Compound  Symmetry  Functional  Interband ε2 (2 eV)
CuSiSr2  P2_1/m, no. 11  ML-r²SCAN  13
Cu2Ga2Pd4Sc2Sn  P4mm, no. 99  ML-r²SCAN  13
Y2In3Cu2  C2/m  ML-r²SCAN  20
Pd6Se5  Cmmm, no. 65  ML-r²SCAN  16
InPb12Sn4Te11  R3m, no. 160  ML-r²SCAN+rVV10  35
Al3Pd4Sn  P4/mmm, no. 123  ML-r²SCAN  7
Cr2Pd9Te  P4/mmm, no. 123  ML-r²SCAN  20
ScCuNi  Amm2  ML-r²SCAN  20
Cu9Ga2Ge  P4/mmm, no. 123  ML-r²SCAN  8
Ca6PtRh2  P-31m, no. 162  ML-r²SCAN  12
Mg2RhSc4Zn  R-3m, no. 166  ML-r²SCAN  14
As4GeZr10  R-3m, no. 166  ML-r²SCAN  19
Co8P3SnY2  P-3m1, no. 164  ML-r²SCAN  20
Mg12SnY3  Pm, no. 6  ML-r²SCAN  20
Ti3NiC  Cmcm  ML-r²SCAN  17
Ag6AlLa6Sc2  P4/mbm, no. 127  ML-r²SCAN  14
CuIr2Ti  Cmcm, no. 63  ML-r²SCAN  35
IrPt3  Immm, no. 71  ML-r²SCAN  25
InIr2Rh  P4/mmm, no. 123  ML-r²SCAN  29
Ca2In3Kr  R-3m  ML-r²SCAN  12
Ir8MnSc10Sn  P4/mmm, no. 123  ML-r²SCAN  13
Ga4La9  I4/m, no. 87  ML-r²SCAN  25
Mg3Zr9Sc6Cu2Rh10  P-6m2  ML-r²SCAN  18
In3Ni2Y  I4/mmm, no. 139  ML-r²SCAN  14
CoLa6Ni2Rh  R3, no. 146  ML-r²SCAN  21
La2MgRh2  P4/mbm, no. 127  ML-r²SCAN  24
Au4CuPd3  C2/m, no. 12  ML-r²SCAN  15
MgSrZn  Pnma, no. 62  ML-r²SCAN  11
Al4Mo5Zr  P4/mmm, no. 123  ML-r²SCAN  16
AgBa2Pt  P2_1/m, no. 11  ML-r²SCAN  11
Th3Cr5Ni2SbAs  Pc  ML-r²SCAN  23
Mo2Ru5W  Fmm2, no. 42  ML-r²SCAN  41